Estimates for ideal, clean interfaces

- ruthenium dioxide (100) (rutile type)–tungsten(110) interface: ML-estimated r2SCAN+rVV10 (remark: this method has passed no lab check, and failed one on pairs that react) work of separation (WoS) 4.39 J/m²
- platinum ditelluride (0001) [P-3m1]/V3Ge(100) [Pm-3n] interface: ML-estimated r2SCAN+rVV10 work of interfacial separation 2.11 J/m²
- copper zinc silicon sulfide (010) [Pmn21]/Cu2CdGeTe4(103) [I-42m] interface: ML-estimated r2SCAN+rVV10 work of interfacial separation 0.35 J/m²
- Fm-3m BaTe(100) on P41212 SiO2(100): ML-estimated r2SCAN+rVV10 work of interfacial separation 1.74 J/m²
- discandium carbide (0001) [P-3m1]/lanthanum ferrite (110) [Pnma] interface: ML-estimated r2SCAN+rVV10 (remark: this method failed a lab check: work of separation) work of interfacial separation 3.16 J/m²
- copper monotelluride (001) [Pmmn]/molybdenum dioxide (100) [P42/mnm] interface: ML-estimated r2SCAN+rVV10 work of interfacial separation 0.33 J/m²
- strontium(10-10) [P63/mmc]/strontium chloride (111) [Fm-3m] interface: ML-estimated r2SCAN+rVV10 (remark: this method failed a lab check: work of separation) work of interfacial separation 0.25 J/m²
- P2/c ScTaO4(110) on R-3m RbLuSe2(10-14): ML-estimated r2SCAN+rVV10 work of interfacial separation 0.6 J/m²
- copper indium oxide (01-12) [R-3m]/terbium oxytelluride (101) [I4/mmm] interface: ML-estimated r2SCAN+rVV10 work of interfacial separation 1.22 J/m²
- I4/mmm SrGa4(101) on Pm-3m YPt3(100): ML-estimated r2SCAN+rVV10 work of interfacial separation 3.82 J/m²
- P6/mmm TiB2(10-11) on R-3m CuAlO2(01-12): ML-estimated r2SCAN+rVV10 (remark: this method failed a lab check: work of separation) work of interfacial separation 1.36 J/m²
- praseodymium dihydride (110) [Fm-3m]/antimony(0001) [R-3m] interface: ML-estimated r2SCAN+rVV10 work of interfacial separation 0.92 J/m²
- osmium(0001) [P63/mmc]/La10Si8O3(10-10) [P6/mmm] interface: ML-estimated r2SCAN+rVV10 work of interfacial separation 3.48 J/m²
- Fm-3m CaS(100) on P21/c ZrO2(111): ML-estimated r2SCAN+rVV10 work of interfacial separation 0.79 J/m²
- SrSn(010) [Cmcm]/RbNdSe2(10-11) [R-3m] interface: ML-estimated r2SCAN+rVV10 (remark: this method failed a lab check: work of separation) work of interfacial separation 0.45 J/m²
- P-4m2 HgCdTe2(100) [zincblende (110)] on Pbcn AlTaO4(010): ML-estimated r2SCAN+rVV10 work of interfacial separation 0.48 J/m²
- P63/mmc Pt2Si3(10-10) on Cmcm SnSe(010): ML-estimated r2SCAN+rVV10 (remark: this method failed a lab check: work of separation) work of interfacial separation 0.66 J/m²
- lead iodide (0001) [P63mc]/silicon(110) [Fd-3m] interface: ML-estimated r2SCAN+rVV10 work of interfacial separation 0.25 J/m²
- tantalum ditelluride (20-1) [C2/m]/lithium(100) [Im-3m] interface: ML-estimated r2SCAN+rVV10 work of interfacial separation 1.58 J/m²
- magnesium(0001) [P63/mmc]/BaSiN2(010) [Cmce] interface: ML-estimated r2SCAN+rVV10 (remark: this method failed a lab check: work of separation) work of interfacial separation 0.32 J/m²
- Pt(111) on B-ended NbB2(0001) (aluminium diboride structure): ML-estimated r2SCAN+rVV10 (remark: this method has passed no lab check, and failed one on pairs that react) work of separation (WoS) 4.05 J/m²
- F-43m GaSb(100) on C2/c Li3TaO4(001): ML-estimated r2SCAN+rVV10 work of interfacial separation 0.89 J/m²
- cobalt distannide (101) [I4/mcm]/strontium(10-11) [P63/mmc] interface: ML-estimated r2SCAN+rVV10 work of interfacial separation 1.63 J/m²
- LaZn(110) [Pm-3m]/Cr5B3(001) [I4/mcm] interface: ML-estimated r2SCAN+rVV10 work of interfacial separation 3.29 J/m²
- P4/mcc NbTe4(110) on I4/mmm Y2BiO2(101): ML-estimated r2SCAN+rVV10 work of interfacial separation 0.99 J/m²
- dicobalt silicide (100) [Pnma]/MgAu(110) [Pm-3m] interface: ML-estimated r2SCAN+rVV10 work of interfacial separation 2.79 J/m²
- Mo5Ge3(110) [I4/mcm]/Nb5Se4(100) [I4/m] interface: ML-estimated r2SCAN+rVV10 work of interfacial separation 1.41 J/m²
- Fm-3m Pt(100) on R-3m NaYS2(0001): ML-estimated r2SCAN+rVV10 (remark: this method failed a lab check: work of separation) work of interfacial separation 0.62 J/m²
- molybdenum(100) [Im-3m]/Co2FeAl(100) [Fm-3m] interface: ML-estimated r2SCAN+rVV10 work of interfacial separation 4.62 J/m²
- R-3m Y2C(0001) on I41/amd GdVO4(100): ML-estimated r2SCAN+rVV10 (remark: this method failed a lab check: work of separation) work of interfacial separation 2.41 J/m²
- molybdenum diboride (01-12) [R-3m]/potassium antimonide (10-10) [P63/mmc] interface: ML-estimated r2SCAN+rVV10 (remark: this method failed a lab check: work of separation) work of interfacial separation 1.27 J/m²
- indium(001) [I4/mmm]/palladium sulfide (001) [P42/m] interface: ML-estimated r2SCAN+rVV10 (remark: this method failed a lab check: work of separation) work of interfacial separation 1.74 J/m²